Hf in P63/mmc, hexagonal, isolated Ta solute atom
functional: ML-r2SCAN
ΔH_sol (elemental solute reference): 0.67 eV

BaNbO2N in P4/mmm, (111) surface
functional: ML-PBEsol
work function Φ: 3.60 eV

K3RbSc4P4O2 in I4/mmm, at 300 K
functional: ML-r2SCAN
lattice thermal conductivity κl in the absence of isotopic disorder: 3.9 W/(m K)

Ca3Tl2Si6Bi2S19 in Cm, temperature: 300
functional: ML-r2SCAN
mean κ_lat at 300 K with no phonon–isotope scattering (r2SCAN phonon BTE): 0.44 W/(m K)

Ba2MnScS5 in Cmc21, orthorhombic, neutral Ba vacancy (V_Ba), Ba-rich regime
functional: ML-r2SCAN
defect formation energy: 6.52 eV

YZnPd in P-62m, hexagonal
functional: ML-r2SCAN
electron-phonon resistivity at 300 K: 53 μΩ·cm

LiMg2Al4 in I4/mmm, (110) surface
functional: ML-r2SCAN
work function Φ: 3.79 eV

K2ReO4 in I4/mmm, tetragonal, native O interstitial (O_i)
functional: ML-DD-RSH-CAM
remark: further charges may be stable
(0/-1) charge transition level above the VBM: 2.38 eV

BaBON in Pca21, orthorhombic
functional: ML-r2SCAN
ε(0): 12.8

Ba2CaSe3 in P-3m1, trigonal
functional: ML-r2SCAN+rVV10
remark: without LO-TO splitting
highest optical phonon frequency at Γ: 212 1/cm

HfAg4 in I4/m, tetragonal
functional: ML-r2SCAN
electron-phonon resistivity at 300 K: 15.9 μΩ·cm

a-ZrO2 with an AgNb overlayer
functional: ML-r2SCAN
remark: a learned potential made the glass
unrelaxed Wad: 0.89 J m⁻²

cubic YPd3(110)/cubic InP(110)
functional: ML-r2SCAN+rVV10
remark: this method failed a lab check
work of separation (WoS): 2.59 J m⁻²

molybdenum in iridium at 550 K
functional: ML-r2SCAN
grain-boundary segregation free energy ΔG_seg: -0.16 eV

wurtzite NiO, Pm substituting for Ni (Pm_Ni)
functional: ML-r2SCAN with HSE06 band edges
remark: further charges may be stable; 4f levels left out
(+1/0) charge transition level above the VBM: 2.68 eV

K2LiNp2S6 in C2/m, monoclinic
functional: ML-HSE06
ion-clamped dielectric constant: 5.44